Machine-learning estimates, not calculations

Crystal; Theory; Remark; Work of separation [J/m²]
hexagonal Tm(10-10)/rhombohedral B6O(01-12) stack; surrogate r²SCAN+rVV10; this method failed a lab check: work of separation; 4.1
rhombohedral MgCN2(11-20)/cubic BP(110) stack; surrogate r²SCAN+rVV10; -; 0.7
hexagonal Ti3Se4(11-20)/trigonal Ni2In3(10-10) stack; surrogate r²SCAN+rVV10; -; 1
tetragonal SrGa4(101)/cubic Ni3Ge(111) stack; surrogate r²SCAN+rVV10; -; 2.7